Surrogate-model predictions

{"formula": "SiC", "sg": "P63mc", "case": "vacancy-mediated F diffusion on the C sublattice, 4H, singly positive", "xc": "ML-estimated r2SCAN meta-GGA", "migration barrier [eV]": 3.85}